Predictions of a model fitted to DFT for materials that may not exist (not simulated directly).

When Ca in Ni at 750 K is calculated with ML-DFT-r2SCAN, the segregation free energy at grain boundaries (ΔF_seg) is -1.60 eV.
We ran ML-DFT-r2SCAN on Ba solute in Ti at 450 K and found that its segregation free energy at grain boundaries (ΔF_seg) is -0.65 eV.
When Cd in Pt at 850 K is calculated with ML-DFT-r2SCAN, the segregation free energy at grain boundaries (ΔF_seg) is -0.18 eV.
When P solute in Al at 500 K is calculated with ML-DFT-r2SCAN, the segregation free energy at grain boundaries (ΔF_seg) is -0.60 eV.
We ran ML-DFT-r2SCAN on N solute in Rh at 600 K and found that its segregation free energy at grain boundaries (ΔF_seg) is -0.90 eV.
We ran ML-DFT-r2SCAN on In in Rh at 650 K and found that its segregation free energy at grain boundaries (ΔF_seg) is -0.53 eV.
We ran ML-DFT-r2SCAN on H solute in Al at 450 K and found that its segregation free energy at grain boundaries (ΔF_seg) is -0.21 eV.
When Mo solute in Al at 700 K is calculated with ML-DFT-r2SCAN, the segregation free energy at grain boundaries (ΔF_seg) is -0.34 eV.
When Ni solute in Ta at 900 K is calculated with ML-DFT-r2SCAN, the segregation free energy at grain boundaries (ΔF_seg) is -1.30 eV.
When Hg in Ni at 650 K is calculated with ML-DFT-r2SCAN, the segregation free energy at grain boundaries (ΔF_seg) is -0.80 eV.
We ran ML-DFT-r2SCAN on Rh in Cu at 800 K and found that its segregation free energy at grain boundaries (ΔF_seg) is -0.13 eV.
We ran ML-DFT-r2SCAN on Sb in Ta at 600 K and found that its segregation free energy at grain boundaries (ΔF_seg) is -0.72 eV.